Machine-learning estimates, not calculations

## zinc-blende GaAs, v_Ga-mediated W_Ga diffusion, q=-2
ML-predicted HSE06 results
migration barrier: 2.31 eV